Learned estimates of DFT results

Calculations on FeSbO$_4$ (iron(III) antimonate) in #60 with ML-r2SCAN, quasi-harmonic to first order yield a r²SCAN orientation-averaged coefficient of linear thermal expansion at 300 K of 5.2 ppm/°C.

With ML-r2SCAN+rVV10 with HSE06 band edges, we obtain for the SrO(100)/Cu$_2$CdSnS$_4$(001) heterojunction a valence band discontinuity ΔE$_v$ (positive if higher in SrO) of -1.11 eV.

Calculations on Pm-3m Sr3SnO(111) on R3m MoS2(0001) with ML-r2SCAN+rVV10 with HSE06 band edges (remark: this method failed a lab check) yield an n-SBH of 0.40 eV.

With ML-r2SCANh, we obtain for Ge$_3$InO$_{14}$Pb$_3$Sb in #2 (remark: without LO-TO splitting) a maximum zone-center phonon frequency (no LO-TO splitting) of 869 cm^-1.

Calculations on Sc$_3$Mg in contact with amorphous ZrO$_2$ with ML-r2SCAN (remark: a learned potential made the glass) yield a work of adhesion W$_{ad}$ for rigid separation of 4.38 J m-2.

With ML-HSE06 + spin-orbit coupling, we obtain for the AlP–GaSb$_{0.375}$P$_{0.625}$ heterointerface on GaP(001) (remark: this method failed a lab check) a valence band discontinuity ΔE$_v$ (positive if higher in AlP) of -1.68 eV.

With ML-r2SCAN, we obtain for Mg$_4$Ni$_2$Y$_3$ in #12 a free-carrier plasma frequency of 3.26 eV.

Calculations on the In$_{0.625}$Ga$_{0.375}$As$_{0.375}$P$_{0.625}$–In$_{0.4375}$Ga$_{0.5625}$As$_{0.5625}$P$_{0.4375}$ heterointerface on InP(001) with ML-HSE06 + spin-orbit coupling (remark: this method failed a lab check) yield a valence band discontinuity ΔE$_v$ (positive if higher in In$_{0.625}$Ga$_{0.375}$As$_{0.375}$P$_{0.625}$) of -0.11 eV.

With ML-r2SCAN+rVV10, we obtain for the Bi$_2$Te$_3$ monolayer/Pt$_3$Sn(111) interface a work of adhesion W$_{adh}$ for rigid separation of 1.13 J m-2.

With ML-HSE06 on a learned potential's paths, we obtain for silver diffusing interstitially in Ag$_2$PdSiTe$_4$ in #121 (ion charge: 1, path: the easiest) a diffusion barrier of 0.15 eV.

Calculations on the (1 1 1) face of Fe$_4$Ni$_4$Rh$_2$ScZr in #225 with ML-r2SCAN yield an E$_{vac}$ − E$_F$ of 3.84 eV.

Calculations on C5H4P2O4Zn in P-1 with ML-r2SCAN+rVV10 yield an average electron effective mass of 3.1 m_0.

With ML-r2SCAN+rVV10 with HSE06 band edges, we obtain for TiAl(101) on CaF$_2$(111) (fluorite type) an n-SBH of 2.81 eV.

Calculations on the Tb–AlGaSb$_2$(001) interface with ML-r2SCAN yield an areal energy density of the interface of -2.36 J m-2.

With ML-r2SCAN, we obtain for a-W$_{45}$Ni$_{29}$B$_{26}$ (remark: a learned potential made the glass) a ρ of 14.44 g/cc.

Calculations on Mo(110) on NiGe(210) (MnP type) with ML-r2SCAN+rVV10 (remark: this method failed a lab check) yield an interfacial cleavage energy of 3.52 J m-2.